According to ML-r2SCAN and r2SCAN+rVV10, Sr3SeS2 in Immm has an electronic permittivity of 4.5. According to ML-r2SCAN with HSE06's shift, a-Ti0.45Ta0.4Li0.15O1.975 (remark: a learned potential made the glass; this method failed a lab check) has a predicted Tauc gap of 4.3 eV. According to ML-r2SCAN+rVV10, the La4Hg2C (210) surface in Fd-3m has a work function of 2.8 eV. At the ML-r2SCAN+rVV10 with HSE06 band edges level, Sb(0001) on ZrO2(001) (tetragonal zirconia structure) shows an electron barrier of 1.4 eV. At the ML-r²SCAN level, Pt3Al on amorphous SiO2 (remark: a learned potential made the glass; this method failed a lab check) shows an effective work function of 4.9 eV. According to ML-r²SCAN, the CsHgInSe3 (111) surface in C2/c has an ionization potential of 4.9 eV. According to ML-r2SCAN+rVV10, Y6AlCoTe5Pd3 in P-4m2 has a formation energy of -1.2 eV/atom. According to ML-r²SCAN, KTc(O2)2NCl in P212121 has an electron effective mass of 16 m_e. According to ML-r2SCAN+rVV10, the BaNbO3(100) [Pm-3m]/Ga2O3(100) [C2/m] interface (remark: this method failed a lab check) has a work of separation of 2.0 J/m². According to ML-r²SCAN, Ba3RuO5 in P4/ncc has a predicted band gap of 0.3 eV. At the ML-r²SCAN level, Na3Cr3SiS8 in R-3m shows a hole mass of 2.5 m_e. According to ML-r²SCAN, MgVPd2 in P4/mmm has a formation energy of -0.5 eV/atom. According to ML-r²SCAN, NaSrCu2Sb2 in P-3m1 has a resistivity at 300 K of 20 μΩ cm. According to ML-HSE06 with spin–orbit coupling, InAs0.9375Sb0.0625/In0.8125Al0.1875As on InP(001) (remark: this method failed a lab check) has an electron barrier from the first layer into the second of 0.3 eV. At the ML-r2SCAN and r2SCAN+rVV10 level, GaAl3Sb4 in P-43m shows a static dielectric constant of 13. According to ML-r2SCAN+U on a learned potential's paths, Ni_i diffusion in Cr2Ni4SnGe2O12 in P-1 (ion charge: 2, path: the easiest) has a migration barrier of 1.1 eV. At the ML-GGA-PBEsol level, Y3HfN4 in Pm-3m shows a bulk modulus of 203 GPa. At the ML-r²SCAN level, the (001) surface of SrCa24Mg7O32 in Fmmm shows an ionization potential of 4.3 eV. At the ML-r²SCAN level, SrPbSe2 in P-3m1 shows an electron effective mass of 0.25 m_e. At the ML-r2SCAN+rVV10 with HSE06 band edges level, a substitutional N impurity at the Te site in Ga4GeSb2Te in I-42m (remark: further charges may be stable) shows a transition level above valence band (0/-1) of 0.0 eV. According to ML-r2SCAN with HSE06 band edges, an Au2Pb contact on GaN(10-10) (remark: this method failed a lab check) has an electron barrier of 1.2 eV. According to ML-HSE06 with spin–orbit coupling, Al0.6875Ga0.3125As0.75P0.25/GaAs0.75P0.25 on GaAs(001) (remark: this method failed a lab check) has an electron barrier from the first layer into the second of 0.0 eV. According to ML-r²SCAN, Rb2Nb4GeTe3O22 in C2/m has a static dielectric constant of 23. At the ML-r2SCAN+rVV10 level, a-ZrHfSiOxNy (Zr:Hf:Si = 49:36:15, O:N = 72:28) (remark: a learned potential made the glass) shows a Young's modulus of 145 GPa. At the ML-r2SCAN+rVV10 level, Bi2SbPdPt in I4/mmm shows a plasma frequency of 5.3 eV. According to ML-r²SCAN, the (105) surface of Na2Tl4O in I4/mmm has a work function of 3.1 eV. According to ML-r²SCAN, the V4Mo3Tc (12-38) surface in R-3m has a work function of 4.0 eV. According to ML-r²SCAN, Y3Pt3Sn in C2/m has a formation energy of -1.2 eV/atom. According to ML-r2SCAN+rVV10, Ba5Sr3Ca2In10Se25 in Pm has a predicted band gap of 1.4 eV. At the ML-r²SCAN level, Sr2CuGa7 in P-4m2 shows a shear modulus of 33 GPa. According to ML-r²SCAN, WSiTe in P4/nmm has a bulk modulus of 46 GPa. According to ML-r²SCAN, the Mn4Ni15Si (101) surface in P4/mmm has an adsorption energy of OH by r2SCAN of -0.9 eV.